# Machine-learning estimates

tetragonal strontium scandium arsenide (SrScAs) in P4/nmm by ML-r2SCAN+rVV10 => imaginary part of the interband dielectric function at 3 eV 6.39
tetragonal zinc hafnium nitride (ZnHfN2) in I-42d by ML-r2SCAN => largest longitudinal piezoelectric modulus d 0.4 pC/N